# Values estimated by a neural network for real and hypothetical materials (not calculations)

Formula; Space group; System; Theory; Remark; Result
Sc3Ni4Sn4; Immm; (001) surface; ML-RPBE; -; RPBE adsorption energy of CO -1.4 eV
CuZn(110) in contact with MoO2(010); -; -; ML-r2SCAN+rVV10; this method failed a lab check; work of separation (WoS) 0.9 J m⁻²
Pd2GaSb; P-6m2; -; ML-r2SCAN; -; predicted energy band gap 0.0 eV
FeSc6Te5; C2/m; -; ML-HSE06; -; predicted energy band gap 0.0 eV
RaGa4O7; P63/m; neutral vacant gallium site, under gallium-rich conditions; ML-r2SCAN; -; defect formation enthalpy ΔHf 9.1 eV
LiAg2RhF6; R-3; -; ML-HSE06; -; predicted energy band gap 3.9 eV
SrSnO3; Pm-3m; interstitial strontium; ML-HSE06; further charges may be stable; donor level (+/0) above Ev 3.3 eV
NiSc8PTe8; C2/m; -; ML-r2SCAN+rVV10; -; E_form -1.4 eV/atom